compound	symmetry	system	theory	ΔE for site exchange of a nearby atom pair [eV]
hexagonal barium ruthenium germanide (BaRuGe3)	No. 187	single Ru ↔ Ge site swap, charge: 0	ML-DFT-r2SCAN	1.75
Ru3Ge	P2/c	Ru and Ge on each other's sites, charge: 0	ML-DFT-r2SCAN	0.58
rhombohedral magnesium zinc selenide (MgZnSe2)	No. 160	single Zn ↔ Mg site swap, charge: 0	ML-r²SCAN+rVV10	-0.10
hexagonal intermetallic ScPd2In	No. 194	single In ↔ Pd site swap, charge: 0	ML-DFT-r2SCAN	1.31
triclinic rubidium scandium sulfide (RbScS2)	No. 2	single Rb ↔ Sc site swap, charge: 0	ML-r²SCAN+rVV10	3.08
Ho5CuPb3	P63/mcm	Cu and Pb on each other's sites, charge: 0	ML-DFT-r2SCAN	1.13
ScIn7N8	Cm	In and Sc on each other's sites, charge: 0	ML-DFT-r2SCAN	-0.36
tetragonal intermetallic W2Cu3	No. 129	single Cu ↔ W site swap, charge: 0	ML-DFT-r2SCAN	1.35